# Learned estimates of DFT results for materials that may not exist (not simulated directly)

ML-r²SCAN run on Pd5Pt2Zn4 [C2/m] finished: cohesive energy with spin-orbit coupling = 3.8 eV/atom
ML-r2SCAN+rVV10 run on KNa2LiH4 [C2] finished: cohesive energy with spin-orbit coupling = 2.1 eV/atom
ML-r2SCAN+rVV10 run on Y2Sn3Sb [Amm2] finished: cohesive energy with spin-orbit coupling = 4.2 eV/atom
ML-r2SCAN+rVV10 run on K2Cd2I2S [C2/m] finished: cohesive energy with spin-orbit coupling = 2.4 eV/atom
ML-r²SCAN run on K2TiTe3O12 [R-3m] finished: cohesive energy with spin-orbit coupling = 4.2 eV/atom
ML-r²SCAN run on Ge8ZnGa2 [P-1] finished: cohesive energy with spin-orbit coupling = 3.4 eV/atom
ML-r²SCAN run on RhGe5 [C2/m] finished: cohesive energy with spin-orbit coupling = 4.1 eV/atom
ML-r²SCAN run on V4AuGe3 [Immm] finished: cohesive energy with spin-orbit coupling = 4.5 eV/atom